To the reader: each result here is what a machine-learned model estimates the named functional would give, not a calculation or measurement. Some random noise has been added.

The surrogate r2SCAN+rVV10 number for the work of separation (relaxed separated slabs minus the joined interface, per unit area, with the impurity on its preferred side) of HfO2(-111) (baddeleyite structure) covered first with N impurities at 5.3e14 cm⁻² and then with In(101) (remark: this method failed a lab check: a work of adhesion's change between two substrates) is 0.7 J/m².
Estimated relaxed work of separation for the Cr(110)-on-scheelite-type PbWO4(101) interface carrying F at a dose of 4.7e14 cm^-2 (remark: not checked against measurements) (surrogate r2SCAN): about 0.58 J/m2.
If you need the relaxed separation work (lower of the values for leaving the impurity on the film or on the substrate) for Cr(110) in contact with Si2N2O(110) (sinoite structure) across an interface containing 0.83 ML of Cl (remark: not checked against measurements), surrogate r2SCAN gives about 0.4 J/m2.
Applied to NiAl(110) on FeB-type TiB(101) with 0.58 ML of B trapped beneath the film (remark: this method has passed no lab check, and failed one on pairs that react), surrogate r2SCAN+rVV10 gives the relaxed separation work as about 3.6 J/m².
The short answer is that the surrogate r2SCAN relaxed adhesion energy (work per area to split the interface, minimized over which surface keeps the impurity) for the Pd(001)/tugarinovite-type MoO2(-101) junction incorporating Al at 5.5 atoms per nm² (remark: not checked against measurements) is 1.6 J/m2.
With surrogate r2SCAN, the relaxed film-substrate work of separation for Pt(001) deposited over C impurities at 5.8e14 cm⁻² on delafossite-type PtCoO2(01-12) (remark: not checked against measurements) is 1.56 J/m2.
Surrogate r2SCAN predicts the work of separation (relaxed separated slabs minus the joined interface, per unit area, with the impurity on its preferred side) for Ni(111) on monoclinic tungsten trioxide-type WO3(010) with F at an areal density of 13.5 nm^-2 between them (remark: not checked against measurements) to be 0.0 J/m2.
For the interface between Tl(0001) and FeSi-type CoSi(001) containing 2.1 atoms/nm² of B (remark: not checked against measurements), we find the surrogate r2SCAN work of separation (relaxed separated slabs minus the joined interface, per unit area, with the impurity on its preferred side) to be about 1.3 J/m².
Question: For the Sb(0001)/rutile-type TiO2(110) interface after the addition of 1.3e15 S atoms per square centimetre (remark: this method failed a lab check: a work of adhesion's change between two substrates), what is the relaxed work of adhesion in surrogate r2SCAN+rVV10? Answer: 0.56 J/m2.
For the relaxed separation work for Sn(100) on TaN(10-11) (ε-TaN structure) with H at a coverage of 0.58 ML where the two meet (remark: not checked against measurements), the surrogate r2SCAN value is 0.9 J/m².
